ML estimates for possibly hypothetical materials.

cubic Mo [Im-3m], dilute S impurity by ML-r2SCAN => solution enthalpy referenced to the pure solute element 1.24 eV
Sb [R-3m], dilute Sn solute by ML-r2SCAN+rVV10 => solution enthalpy referenced to the pure solute element 0.05 eV